| compound | space group | case | method | remark | result |
|---|---|---|---|---|---|
| α-Ga2O3(0001) contacted by LaPt5 | - | - | ML-DFT-r2SCAN | - | specific interface energy γi 0.5 J m-2 |
| TaCa3O | Pm-3m, #221 | - | ML-r2SCAN+rVV10 | - | predicted electronic band gap 0.0 eV |
| SrF2(111) grown on YNiBi(100) | - | - | ML-r2SCAN+rVV10 | this method failed a lab check | work of separation W_sep 0.7 J m-2 |
| SnSeS | P2_1/c, #14 | native S interstitial, in the growth that favours it most | ML-r2SCAN+rVV10 with HSE06 band edges | further charges may be stable | formation energy with the Fermi level at midgap 0.7 eV |
| Ir5Cu2V3Hf | P4/mmm, #123 | - | ML-DFT-r2SCAN | - | formation energy per atom -0.5 eV atom⁻¹ |
| interface between Re3Mn and a-SiO2 | - | - | ML-DFT-r2SCAN | a learned potential made the glass; this method failed a lab check | effective work function 4.3 eV |
| BeYAsTe | Pmn21 | - | ML-DFT-r2SCAN | - | electronic contribution to the dielectric constant 9 |
| SnGa2Nb2TiO10 | P-1, #2 | neutral vacancy on the O sublattice, O-rich | ML-DFT-r2SCAN | - | E_f 4.7 eV |
| BaSiN2 | Cmce | Te on N's site | ML-r2SCAN with HSE06 band edges | further charges may be stable | ε(0/−) − Ev 3.1 eV |
| Cs21Cu2AgPb24 | Cm | - | ML-r2SCAN+rVV10 | - | bulk modulus 12 GPa |
| Pt5SnP | P4/mmm, #123 | - | ML-DFT-r2SCAN | - | electron-phonon resistivity at 300 K 33 μΩ-cm |
| a-Ge31Si13Te40Se16 (at.%) | - | - | ML-r2SCAN+rVV10 | a learned potential made the glass | elastic modulus (E) 23 GPa |